Neural-network predictions for materials that may not exist:

InSSe (R-3m) was studied in ML-r²SCAN, where its net spin moment equals 0.000 Bohr magnetons per atom.